Neither calculated nor measured, every value below is a machine-learned model's estimate of what the named method would find. Some random noise has been added.

In this work, the binding energy of the complex (neutral pair from neutral constituents, positive means attraction) for the platinum-carbon pair (Pt_i–C_i) in wurtzite beryllia (P6_3mc, No. 186) at the surrogate HSE06 hybrid DFT level is 5.71 eV.
The surrogate HSE06 hybrid DFT prediction for the binding energy (positive if they attract) (between neutral defects) of the Br_F–Ba_Ca center in fluorite CaF2 is 0.67 eV.
With exchange and correlation described by surrogate HSE06 hybrid DFT, the E_b for neutral pair from neutral constituents (positive means attraction) for an interstitial Ta atom next to O-site Te (Ta(i)–Te(O)) in hafnium silicate (I41/amd) is 0.93 eV.
With surrogate HSE06 hybrid DFT, the binding energy E_b for neutral pair from neutral constituents (positive = bound) for the sulfur–tellurium complex (S_{O}–Te_{O}) in zinc monoxide is about -0.9 eV.
The surrogate HSE06 hybrid DFT binding energy of the complex (neutral defects, positive if bound) for interstitial Hf next to interstitial N in wurtzite ZnO (P63mc) is about 4.1 eV.
For the binding energy (positive if they attract) (between neutral defects) for a Se_P-Cu_i pair in GaP (gallium phosphide), the surrogate HSE06 hybrid DFT value is about 0.33 eV.
For Br on P's site next to interstitial Mo in zinc-blende GaP (F-43m), the pairing energy (positive means attraction) for neutral pair from neutral constituents at the surrogate HSE06 hybrid DFT level of theory is 0.4 eV.
